Machine-learning estimates, not calculations

Task: estimate the surrogate HSE06 result for substitutional Y on the Hf sublattice diffusing with a Hf vacancy in the -5 charge state in HfO2 (space group Pca21) (polar orthorhombic).
Answer: migration barrier 2.91 eV